Neural-network predictions for possibly hypothetical materials (not calculations):

We ran ML-r²SCAN on Au10Ag6Ni9Ti3Ba6 (space group #71) and found that its volume-specific absorption cross-section σ_abs/V of a small sphere in H₂O (400–700 nm) is 18.3 μm²/μm³.

We ran ML-r²SCAN on Ir2PdMo (space group #59) and found that its volume-specific absorption cross-section σ_abs/V of a small sphere in H₂O (400–700 nm) is 6.56 μm²/μm³.

We ran ML-r²SCAN on Pt6Sm2P3 (space group #141) and found that its volume-specific absorption cross-section σ_abs/V of a small sphere in H₂O (400–700 nm) is 15.5 μm²/μm³.

We ran ML-r²SCAN on Rh2NiYb2 (space group #71) and found that its volume-specific absorption cross-section σ_abs/V of a small sphere in H₂O (400–700 nm) is 15.5 μm²/μm³.

When InAu4Ag (space group #12) is calculated with ML-r²SCAN, the volume-specific absorption cross-section σ_abs/V of a small sphere in H₂O (400–700 nm) is 26.1 μm²/μm³.

When Sc3Se4 (space group C2/m) is calculated with ML-r²SCAN+rVV10, the volume-specific absorption cross-section σ_abs/V of a small sphere in H₂O (400–700 nm) is 4.87 μm²/μm³.

When Al3Zn2Sc (space group #12) is calculated with ML-r²SCAN, the volume-specific absorption cross-section σ_abs/V of a small sphere in H₂O (400–700 nm) is 9.1 μm²/μm³.

We ran ML-r²SCAN on YCeGeC2 (space group #83) and found that its volume-specific absorption cross-section σ_abs/V of a small sphere in H₂O (400–700 nm) is 18.4 μm²/μm³.